# ML estimates for real and hypothetical materials (not simulated directly)

K2CO3 (space group Pnma) by ML-r²SCAN → longitudinal sound speed 4.78 km/s
Al₂GaO₆Ta (space group C2/m) by ML-r2SCAN+U → longitudinal sound speed 5.25 km/s
CaCrInIr (space group C2/m) by ML-r²SCAN → longitudinal sound speed 3.80 km/s
V3Mn2Ir (space group P4/mmm) by ML-r²SCAN → longitudinal sound speed 5.17 km/s
B₄CuLa₂O₁₀ (space group P2₁/c) by ML-r²SCAN → longitudinal sound speed 7.57 km/s
Nb₂Ni₅Pd₂RhSi₂ (space group P3̄m1) by ML-r²SCAN → longitudinal sound speed 5.98 km/s
Ti4Fe4SbAs3O24 (space group P-31c) by ML-r2SCAN+U → longitudinal sound speed 8.02 km/s
In₅NiY (space group P4/mmm) by ML-r²SCAN → longitudinal sound speed 3.82 km/s
Ac8Ti6Cr2RuO26 (space group Im-3m) by ML-r²SCAN → longitudinal sound speed 6.32 km/s
Y2MgCu2 (space group P4/mbm) by ML-r²SCAN → longitudinal sound speed 4.16 km/s
MoO₈Sb₂ (space group P2₁) by ML-r²SCAN → longitudinal sound speed 6.05 km/s
O₁₄Sc₄SrTi₂V₂ (space group P42₁2) by ML-r2SCAN+U → longitudinal sound speed 8.31 km/s